Machine-learning estimates, not calculations

When As on Si's site next to S on Si's site in SiGe, ordered as zinc blende (the real alloy is random) is calculated with ML-HSE06 (remark: shallow levels aren't counted), the +2/+1 charge-state transition energy above the VBM is 0.37 eV.
When Si occupying one Zn site next to C substituting for O in wurtzite ZnO [P63mc] is calculated with ML-HSE06 (remark: shallow levels aren't counted), the thermodynamic +1/0 level above the valence band is 2.51 eV.
When Si replacing a Zn atom paired with a N atom at an interstitial site in InGaZnO4 [P2/m] (an ordered alloy) is calculated with surrogate HSE06, the binding energy (positive if they attract) (Fermi level at the conduction band's bottom) is 1.5 eV.
We ran surrogate HSE06 on a complex of a tungsten atom occupying a boron site and yttrium substituting for boron in cubic BN and found that its binding energy of the pair in charge state +3 is 0.49 eV.